SrCa2WN4(100) surface (Pbca); ML-r²SCAN; ionization potential (IP): 3.26 eV
amorphous Y60Si40 at 2.421 g/cm³; ML-r2SCAN+rVV10 (remark: a learned potential made the glass); formation energy E_f: -0.50 eV atom⁻¹
BaAl3(10-12) surface (P63/mmc); ML-r²SCAN; work function: 2.95 eV
Be5ZnSi3Sn4HgP6 (Pc); ML-r²SCAN; r2SCAN-BTE orientationally averaged lattice thermal conductivity at 300 K in the isotopically pure limit: 7.0 W/mK
AgZn2InTe4 (I-42m), Sn on In's site; ML-HSE (remark: further charges may be stable); (0/-) level relative to the valence band maximum: 1.35 eV
hydrogen (P63/mmc); ML-r²SCAN; elastic shear modulus: 17.6 GPa
interface between TiSb and Si (110); ML-r2SCAN with HSE06 band edges (remark: this method failed a lab check); ΦBn: 0.34 eV
In(101) on Y-ended YB2(11−21) (aluminium diboride structure); ML-r2SCAN+rVV10 (remark: this method failed a lab check); interfacial cleavage energy: 1.77 J m-2
amorphous Si–Sc–O (23.3 at.% Si, 12 at.% Sc and 64.7 at.% O); ML-r²SCAN (remark: a learned potential made the glass); predicted bandgap with tail states: 4.32 eV
amorphous Si–In–Mg–O (20.6 at.% Si, 11.4 at.% In, 4.8 at.% Mg and 63.2 at.% O); ML-r2SCAN+rVV10 (remark: a learned potential made the glass); formation energy E_f: -2.60 eV atom⁻¹
ordered NbTe0.5Se1.5 (Pm); ML-HSE; predicted energy gap: 0.00 eV
thulium(III) telluride (Fddd), Tm vacancy hopping, ion charge: 3, path: the easiest; ML-HSE06 on a learned potential's paths; migration barrier Em: 1.32 eV
Hf (0001)/triclinic HfZrO4 (110) [baddeleyite (110)] stack; ML-r2SCAN+rVV10 with HSE06 band edges (remark: this method failed a lab check); ΦBn: 0.78 eV
Sr3PbC (Pm-3m); ML-r²SCAN; resistivity ρ at 300 K: 74 μΩ·cm
monolayer BiOBr on ZrTe2; ML-r2SCAN+rVV10; Wad (unrelaxed): 0.21 J m-2
interface between ZrRuSi and Si (111), with As segregated at the interface; ML-r2SCAN with HSE06 band edges (remark: this method failed a lab check); ΦBn: 0.31 eV